Properties predicted by machine learning for possibly hypothetical materials (not first-principles results).

Task: estimate the ML-r2SCAN result for Se4Au2N3 [P-6m2].
Answer: predicted band gap 0.00 eV

Q: What does ML-r2SCAN give for Ta3Tc8O [P3m1]?
A: The plasma frequency is 2.88 eV.

Task: estimate the ML-r2SCAN+rVV10 with HSE06 band edges result for I4/mcm TiSb2(110) on R-3m YOF(0001) (remark: this method failed a lab check).
Answer: electron barrier 2.31 eV

Task: estimate the ML-r2SCAN result for crystalline WPt on amorphous Al2O3 with 4.5 O/nm² between them (remark: a learned potential made the glass).
Answer: unrelaxed work of separation 2.13 J/m²

Task: estimate the ML-r2SCAN result for Cu6FeRh [Pm-3].
Answer: bulk modulus 171 GPa

Q: What does ML-r2SCAN give for the (201) surface plane of Ho2ZnGe2 [P4/mbm]?
A: The surface energy is 1.16 J/m2.

Q: What does ML-r2SCAN+rVV10 give for hexagonal NiAs(10-10) deposited on cubic CaO(100), fit 2 (remark: this method failed a lab check)?
A: The work of separation is 0.48 J/m².

Q: What does ML-rev-vdW-DF2 give for Hf2BiS [P63/mmc]?
A: The formation energy is -0.84 eV/atom.